Estimates for ideal, clean interfaces

rhombohedral indium fluoride (01-12) covered by monoclinic molybdenum dioxide (10-1) was studied in ML-estimated r2SCAN+rVV10 (remark: this method failed a lab check: work of separation), where its work per unit area to separate the interface into two free surfaces equals 1.8 J/m2.
cubic sodium chloride (100) covered by cubic YMg (100) was studied in ML-estimated r2SCAN+rVV10 (remark: this method failed a lab check: work of separation), where its work per unit area to separate the interface into two free surfaces equals 0.7 J/m2.
Within ML-estimated r2SCAN+rVV10, strontium oxide (110) with a sodium (110) overlayer (remark: this method failed a lab check: a work of adhesion's change between two substrates) is found to have a reversible work per unit area to separate the interface into two free surfaces of 0.8 J/m2.
P-421c Pd4Se(110) on P-6m2 WC(10-10) was studied in ML-estimated r2SCAN+rVV10, where its work per unit area to separate the interface into two free surfaces equals 3.6 J/m2.
orthorhombic dicalcium germanide (011) covered by orthorhombic tantalum(V) nitride (001) was studied in ML-estimated r2SCAN+rVV10, where its work per unit area to separate the interface into two free surfaces equals 1.8 J/m2.
tetragonal strontium peroxide (001) covered by orthorhombic barium metasilicate (001) was studied in ML-estimated r2SCAN+rVV10, where its work per unit area to separate the interface into two free surfaces equals 0.6 J/m2.
tetragonal copper indium sulfide (101) covered by L12 NbIr3 (100) was studied in ML-estimated r2SCAN+rVV10 (remark: this method failed a lab check: work of separation), where its work per unit area to separate the interface into two free surfaces equals 2.6 J/m2.
Within ML-estimated r2SCAN+rVV10, P213 RhSi(111) on P42/nmc Nb4O5(201) is found to have a work per unit area to separate the interface into two free surfaces of 2.4 J/m2.
Within ML-estimated r2SCAN+rVV10, monoclinic barium bismuthate (111) covered by cubic titanium nitride (100) (remark: this method failed a lab check: work of separation) is found to have a work per unit area to separate the interface into two free surfaces of 2.8 J/m2.
R-3m KPrO2(10-14) on Pbcn Rh2O3(100) was studied in ML-estimated r2SCAN+rVV10, where its work per unit area to separate the interface into two free surfaces equals 1.8 J/m2.
iridium monosilicide (011) with a palladium (111) overlayer was studied in ML-estimated r2SCAN+rVV10 (remark: this method has passed no lab check, and failed one on pairs that react), where its reversible work per unit area to separate the interface into two free surfaces equals 3.7 J/m2.
Im-3m Fe(110) on Fd-3m MgIn2S4(100) was studied in ML-estimated r2SCAN+rVV10 (remark: this method failed a lab check: work of separation), where its work per unit area to separate the interface into two free surfaces equals 1.8 J/m2.
Within ML-estimated r2SCAN+rVV10, orthorhombic thorium diselenide (100) covered by tetragonal krypton difluoride (101) is found to have a work per unit area to separate the interface into two free surfaces of 2.2 J/m2.
rutile ruthenium dioxide (110) covered by cubic ScPt3 (100) was studied in ML-estimated r2SCAN+rVV10, where its work per unit area to separate the interface into two free surfaces equals 3.2 J/m2.
Within ML-estimated r2SCAN+rVV10, pyrite-type ruthenium diselenide (100) covered by zinc-blende zinc telluride (110) is found to have a work per unit area to separate the interface into two free surfaces of 0.7 J/m2.
orthorhombic strontium pyrotantalate (010) covered by orthorhombic molybdenum trioxide (100) was studied in ML-estimated r2SCAN+rVV10, where its work per unit area to separate the interface into two free surfaces equals 0.3 J/m2.
Pm-3m LaPb3(110) on P212121 ZnO2H2(001) was studied in ML-estimated r2SCAN+rVV10 (remark: this method failed a lab check: work of separation), where its work per unit area to separate the interface into two free surfaces equals 1.1 J/m2.
tetragonal manganese(II) fluoride (110) covered by silica (100) [P41212] was studied in ML-estimated r2SCAN+rVV10, where its work per unit area to separate the interface into two free surfaces equals 1.9 J/m2.
cubic cadmium telluride (111)B covered by hexagonal zinc (0001) was studied in ML-estimated r2SCAN+rVV10 (remark: this method failed a lab check: work of separation), where its work per unit area to separate the interface into two free surfaces equals 0.6 J/m2.
Within ML-estimated r2SCAN+rVV10, cubic cobalt disilicide (110) covered by hexagonal Mo2GaC (0001) is found to have a work per unit area to separate the interface into two free surfaces of 4.9 J/m2.
I41md NbAs(001) on Pnnm Pd2B(010) was studied in ML-estimated r2SCAN+rVV10, where its work per unit area to separate the interface into two free surfaces equals 3.4 J/m2.
Within ML-estimated r2SCAN+rVV10, perovskite Ti3AlC (100) covered by orthorhombic palladium monogermanide (011) is found to have a work per unit area to separate the interface into two free surfaces of 2.6 J/m2.
Within ML-estimated r2SCAN+rVV10, palladium silicide (11−21) with a palladium (111) overlayer (remark: this method has passed no lab check, and failed one on pairs that react) is found to have a reversible work per unit area to separate the interface into two free surfaces of 3.8 J/m2.
Within ML-estimated r2SCAN+rVV10, orthorhombic BaCu2Se2 (001) covered by fcc palladium (111) (remark: this method failed a lab check: work of separation) is found to have a work per unit area to separate the interface into two free surfaces of 2.2 J/m2.
tetragonal Zr3Te (110) covered by orthorhombic cobalt monoboride (110) was studied in ML-estimated r2SCAN+rVV10, where its work per unit area to separate the interface into two free surfaces equals 5.2 J/m2.
cubic magnesium stannide (111) covered by hexagonal gallium(II) sulfide (0001) was studied in ML-estimated r2SCAN+rVV10, where its work per unit area to separate the interface into two free surfaces equals 0.4 J/m2.
Within ML-estimated r2SCAN+rVV10, rhombohedral RbYS2 (0001) covered by tetragonal dinickel boride (110) (remark: this method failed a lab check: work of separation) is found to have a work per unit area to separate the interface into two free surfaces of 0.4 J/m2.
orthorhombic AlGaN2 (010) [wurtzite (10-10)] covered by rhombohedral boron (01-12) was studied in ML-estimated r2SCAN+rVV10, where its work per unit area to separate the interface into two free surfaces equals 2.9 J/m2.
Within ML-estimated r2SCAN+rVV10, rhombohedral gallium oxide (01-12) covered by orthorhombic potassium peroxide (111) is found to have a work per unit area to separate the interface into two free surfaces of 0.6 J/m2.
cubic potassium bromide (110) covered by orthorhombic Pd3B (110) was studied in ML-estimated r2SCAN+rVV10 (remark: this method failed a lab check: work of separation), where its work per unit area to separate the interface into two free surfaces equals 0.6 J/m2.
rhombohedral antimony (0001) covered by orthorhombic AuSn4 (001) was studied in ML-estimated r2SCAN+rVV10, where its work per unit area to separate the interface into two free surfaces equals 0.5 J/m2.
cubic indium phosphide (111)B covered by hexagonal cadmium selenide (0001)B was studied in ML-estimated r2SCAN+rVV10, where its work per unit area to separate the interface into two free surfaces equals 1.1 J/m2.